Machine-learning estimates, not calculations

According to ML-predicted HSE06, the Co_i defect adjacent to the H_i defect in 4H-SiC (space group P63mc) (remark: shallow levels aren't counted) has a location of ε(0/-1) above the valence band edge of 3.09 eV. At the estimated HSE06 level, one Li atom in place of a host Zr atom paired with one Ta atom in place of a host Zr atom at nearest-neighbour distance in baddeleyite (ZrO2) (remark: shallow levels aren't counted) shows a +2/+1 level, VBM-referenced of 0.57 eV.